# Estimates from a network trained on simulations for known or invented materials (not simulated directly)

ML-r2SCAN meta-GGA run on Ho2O2Se (P-3m1) finished: m_h = 0.8 mₑ
ML-r²SCAN+rVV10 run on Cs3Ca2F7 (P4/mmm) finished: K_0 = 47 GPa
ML-r²SCAN+rVV10 run on amorphous Ge53B28Sc19 oxide (remark: a learned potential made the glass) finished: formation energy = -2.3 eV/atom
ML-r2SCAN meta-GGA run on NbFeIrAl (F-43m) finished: bare plasma frequency ω_pl = 2.7 eV